Estimates, from a fitted model

For each compound: ML-estimated refractive index; ML-estimated thermal conductivity [W m⁻¹ K⁻¹]
As2O11Te3 is 1.99 2.9
LiFeH2CS5 is 2.15 2.1
Rb2Cd2Cr3Te12 is 3.53 0.62
Ca0.38Sr0.2852Ba0.0248Zn0.31F2 is 1.45 1.6
Rb1.9H0.1CrO4 is 1.72 1.2
Cl3MnRb is 1.67 1.2
Ba5F19Ge3N is 1.48 1.5
Pr2Ta2O7F0.25Cl1.75 is 2.08 1.7
CK3MnNO7 is 1.56 1.1
orthorhombic Ag3Cs2GaO4 (Ibam, no. 72) is 1.97 0.9
orthorhombic Li2S3Si (Cmc2_1, no. 36) is 2.06 4.1
rhombohedral C2KN2Rb (R-3, no. 148) is 1.43 1.4
triclinic Ga2O7Si2 (P-1, no. 2) is 1.73 6.9
Cd3ClI12NaRb6 is 1.80 0.40
CuH4I2Mn2O4 is 1.98 1.7
Al0.02Fe1.98O3 is 2.77 10